# ML estimates for known or invented materials (not simulated directly)

ML-r2SCAN+rVV10 predicts that C6H7IO2As in P-1 has a CB1–CB2 separation of 0.17 eV.
ML-r2SCAN+rVV10 gives BaSnTeS in P6₃mc a CB1–CB2 separation of 0.22 eV.
ML-r2SCAN+rVV10 gives Ba8Sb5I in I-4 a CB1–CB2 separation of 0.07 eV.
ML-r2SCAN+rVV10 predicts that germanium(II) sulfide (GeS) in I4/m has a CB1–CB2 separation of 0.36 eV.
ML-r2SCAN gives SrCaSi₂O₆ in Cmcm a CB1–CB2 separation of 1.22 eV.
ML-r2SCAN+rVV10 gives Si₂H₆S in P4₃2₁2 a CB1–CB2 separation of 0.09 eV.
ML-r2SCAN gives AgInC₄N₄ in P4̄3m a CB1–CB2 separation of 0.09 eV.
ML-r2SCAN gives Na₂Ca₃In₂F₁₄ in I2₁3 a CB1–CB2 separation of 1.11 eV.